{"compound": "BiIn0.75Lu0.25O3/La0.5Bi0.5Al0.25Sc0.75O3 on SrHfO3(001)", "method": "an ML model of a dielectric-dependent hybrid + spin-orbit coupling", "remark": "this method failed a lab check", "valence band step from La0.5Bi0.5Al0.25Sc0.75O3 to BiIn0.75Lu0.25O3 [eV]": 0.3}
{"compound": "BaGeO3–Ca0.5Pb0.5ZrO3 heterointerface, strained to KNbO3 (001)", "method": "an ML model of a dielectric-dependent hybrid + spin-orbit coupling", "remark": "this method failed a lab check", "valence band step from Ca0.5Pb0.5ZrO3 to BaGeO3 [eV]": -1.0}
{"compound": "Ba0.5Pb0.5Zr0.5Hf0.5O3–KTaO3 heterointerface, strained to Ca0.5Pb0.5Zr0.75Ti0.25O3 (001)", "method": "an ML model of a dielectric-dependent hybrid + spin-orbit coupling", "remark": "this method failed a lab check", "valence band step from KTaO3 to Ba0.5Pb0.5Zr0.5Hf0.5O3 [eV]": 0.7}
{"compound": "NaTaO3–KTa0.75Nb0.25O3 heterointerface, strained to NdScO3 (001)", "method": "an ML model of a dielectric-dependent hybrid + spin-orbit coupling", "remark": "this method failed a lab check", "valence band step from KTa0.75Nb0.25O3 to NaTaO3 [eV]": -0.1}
{"compound": "NaTa0.25Sb0.75O3/SrZrO3 on SrZrO3(001)", "method": "an ML model of a dielectric-dependent hybrid + spin-orbit coupling", "remark": "this method failed a lab check", "valence band step from SrZrO3 to NaTa0.25Sb0.75O3 [eV]": 0.2}
{"compound": "β-Al0.75In0.25GaO3–β-Al1.25Ga0.75O3 heterointerface, strained to β-Ga2O3 (−201)", "method": "an ML model of a dielectric-dependent hybrid + spin-orbit coupling", "remark": "this method failed a lab check", "valence band step from β-Al1.25Ga0.75O3 to β-Al0.75In0.25GaO3 [eV]": 0.3}
{"compound": "Ba0.5Pb0.5Ti0.75Ge0.25O3–CaSnO3 heterointerface, strained to KTa0.75Nb0.25O3 (001)", "method": "an ML model of a dielectric-dependent hybrid + spin-orbit coupling", "remark": "this method failed a lab check", "valence band step from CaSnO3 to Ba0.5Pb0.5Ti0.75Ge0.25O3 [eV]": 1.5}
{"compound": "PbZr0.75Ti0.25O3–KTaO3 heterointerface, strained to SrTiO3 (001)", "method": "an ML model of a dielectric-dependent hybrid + spin-orbit coupling", "remark": "this method failed a lab check", "valence band step from KTaO3 to PbZr0.75Ti0.25O3 [eV]": 1.2}
{"compound": "KTa0.75Nb0.25O3–LaAl0.5Sc0.5O3 heterointerface, strained to LaYO3 (001)", "method": "an ML model of a dielectric-dependent hybrid + spin-orbit coupling", "remark": "this method failed a lab check", "valence band step from LaAl0.5Sc0.5O3 to KTa0.75Nb0.25O3 [eV]": 0.2}
{"compound": "β-Al0.75In0.5Ga0.75O3–β-Ga2O3 heterointerface, strained to β-Al1.25In0.25Ga0.5O3 (010)", "method": "an ML model of a dielectric-dependent hybrid + spin-orbit coupling", "remark": "this method failed a lab check", "valence band step from β-Ga2O3 to β-Al0.75In0.5Ga0.75O3 [eV]": 0.1}
{"compound": "SrZr0.5Ti0.5O3–SrTiO3 heterointerface, strained to SrSn0.25Ti0.75O3 (001)", "method": "an ML model of a dielectric-dependent hybrid + spin-orbit coupling", "remark": "this method failed a lab check", "valence band step from SrTiO3 to SrZr0.5Ti0.5O3 [eV]": -0.5}
{"compound": "La0.5Bi0.5ScO3–Ba0.5Sr0.5ZrO3 heterointerface, strained to BaHf0.5Sn0.5O3 (001)", "method": "an ML model of a dielectric-dependent hybrid + spin-orbit coupling", "remark": "this method failed a lab check", "valence band step from Ba0.5Sr0.5ZrO3 to La0.5Bi0.5ScO3 [eV]": 1.0}